Estimates for ideal, clean interfaces

ML-predicted r2SCAN+rVV10 run on tetragonal ZrS(001) on a hexagonal AlN(11-20) substrate (remark: this method failed a lab check: work of separation) finished: work of separation W_sep = 0.59 J/m2
ML-predicted r2SCAN+rVV10 run on hexagonal TaB2(10-11) on a cubic LiZn(100) substrate finished: work of separation W_sep = 2.1 J/m2
ML-predicted r2SCAN+rVV10 run on B2 PrHg(111) on a hexagonal BaNiO3(10-10) substrate (remark: this method failed a lab check: work of separation) finished: work of separation W_sep = 3.46 J/m2
ML-predicted r2SCAN+rVV10 run on orthorhombic Mo2C(010) on a rhombohedral RhF3(01-12) substrate (remark: this method failed a lab check: work of separation) finished: work of separation W_sep = 3.03 J/m2
ML-predicted r2SCAN+rVV10 run on cubic VN(100) on a cubic SrTiO3(100) substrate (remark: this method failed a lab check: work of separation) finished: work of separation W_sep = 2.33 J/m2
ML-predicted r2SCAN+rVV10 run on rhombohedral Pt3Te4(0001) on a tetragonal BaTiO3(100) substrate (remark: this method failed a lab check: work of separation) finished: work of separation W_sep = 0.48 J/m2
ML-predicted r2SCAN+rVV10 run on Fm-3m Fe3Si(110) on Cmm2 V2MoO8(010) (remark: this method failed a lab check: work of separation) finished: work of separation W_sep = 2.51 J/m2
ML-predicted r2SCAN+rVV10 run on cubic MgAu(100) on a perovskite Ti3AlN(100) substrate finished: work of separation W_sep = 2.7 J/m2
ML-predicted r2SCAN+rVV10 run on trigonal SiTe2(0001) on a rhombohedral NaInS2(10-11) substrate (remark: this method failed a lab check: work of separation) finished: work of separation W_sep = 0.24 J/m2
ML-predicted r2SCAN+rVV10 run on P63/mmc Ti(10-11) on P6/mmm ZrB2(11-20) finished: work of separation W_sep = 4.75 J/m2
ML-predicted r2SCAN+rVV10 run on A15 Nb3Te(100) on a cubic ScSe(100) substrate finished: work of separation W_sep = 1.76 J/m2
ML-predicted r2SCAN+rVV10 run on monoclinic Ta2Se3(10-1) on a monoclinic MgWO4(010) substrate (remark: this method failed a lab check: work of separation) finished: work of separation W_sep = 0.44 J/m2
ML-predicted r2SCAN+rVV10 run on monoclinic Ir4Si5(100) on a rhombohedral BaTiO3(11-20) substrate (remark: this method failed a lab check: work of separation) finished: work of separation W_sep = 0.99 J/m2
ML-predicted r2SCAN+rVV10 run on loellingite FeAs2(101) on a cubic NaCl(100) substrate finished: work of separation W_sep = 0.3 J/m2
ML-predicted r2SCAN+rVV10 run on hexagonal InN(0001)A on a trigonal Ge2Sb2Te5(0001) substrate finished: work of separation W_sep = 0.98 J/m2
ML-predicted r2SCAN+rVV10 run on NaCl-type TbTe(100) on an α-Ti3SiC2(10-12) substrate finished: work of separation W_sep = 1.42 J/m2
ML-predicted r2SCAN+rVV10 run on cubic NbO(110) on a vacancy-ordered double perovskite Cs2ZrCl6(110) substrate (remark: this method failed a lab check: work of separation) finished: work of separation W_sep = 0.71 J/m2
ML-predicted r2SCAN+rVV10 run on face-centered cubic Au(111) on a hexagonal TiB2(0001) substrate finished: work of separation W_sep = 4.84 J/m2
ML-predicted r2SCAN+rVV10 run on cubic ScAl3(111) on a cubic PrB6(111) substrate finished: work of separation W_sep = 2.8 J/m2
ML-predicted r2SCAN+rVV10 run on hexagonal Pt2Ge(10-11) on a tetragonal RuIn3(001) substrate (remark: this method failed a lab check: work of separation) finished: work of separation W_sep = 2.48 J/m2
ML-predicted r2SCAN+rVV10 run on C49 ZrSi2(001) on an orthorhombic MoGe2(001) substrate finished: work of separation W_sep = 3.05 J/m2
ML-predicted r2SCAN+rVV10 run on P63/mcm Zr5Si3(10-10) on Fd-3m La2Zr2O7(110) (remark: this method failed a lab check: work of separation) finished: work of separation W_sep = 1.35 J/m2
ML-predicted r2SCAN+rVV10 run on tetragonal MoO2(001) on a tetragonal ZnF2(100) substrate (remark: this method failed a lab check: work of separation) finished: work of separation W_sep = 1.21 J/m2
ML-predicted r2SCAN+rVV10 run on cubic GeTe(111) on an orthorhombic Ag3PS4(010) substrate finished: work of separation W_sep = 0.4 J/m2
ML-predicted r2SCAN+rVV10 run on cubic PrH2(111) on a hexagonal PtSn(10-10) substrate finished: work of separation W_sep = 1.44 J/m2
ML-predicted r2SCAN+rVV10 run on Pm-3m RbCaF3(100) on Fm-3m K2O(110) finished: work of separation W_sep = 1.08 J/m2
ML-predicted r2SCAN+rVV10 run on β-Ta2N(10-10) on an orthorhombic Ti3B4(001) substrate finished: work of separation W_sep = 3.65 J/m2
ML-predicted r2SCAN+rVV10 run on tetragonal Bi2O2Se(112) on a tetragonal BiOCl(001) substrate finished: work of separation W_sep = 0.31 J/m2
ML-predicted r2SCAN+rVV10 run on R-3m Sb(0001) on Pm-3m ZrIr3(111) finished: work of separation W_sep = 2.06 J/m2
ML-predicted r2SCAN+rVV10 run on cubic V3Ge(100) on a cubic LuPd(100) substrate finished: work of separation W_sep = 3.48 J/m2
ML-predicted r2SCAN+rVV10 run on sulvanite-type Cu3VSe4(100) on a kesterite-type Cu2ZnSnS4(001) substrate finished: work of separation W_sep = 1.27 J/m2
ML-predicted r2SCAN+rVV10 run on rhombohedral Ga2O3(01-12) on an orthorhombic CrSBr(001) substrate finished: work of separation W_sep = 0.33 J/m2